Surrogate-model predictions for known or invented materials (not simulated directly).

* crystalline AlNbC2 gate on amorphous HfO2, interfacial oxygen 2 nm⁻²: ML-r2SCAN meta-GGA (remark: a learned potential made the glass; this method failed a lab check) Φm,eff 3.63 eV